- Ir₄Fe₉Be₃Zr₃₂ [P6/mmm]: ML-r²SCAN elastic tensor component C11 180 GPa
- AcPtGa3 [I4mm]: ML-r²SCAN volume per atom 20.9 Å³ per atom
- MoW₆Nb [P4/mmm]: ML-r²SCAN ε″ (interband, 2 eV) 24.3
- In₂PdCs₂ [R-3m]: ML-r2SCAN+rVV10 volume per atom 42.2 Å³ per atom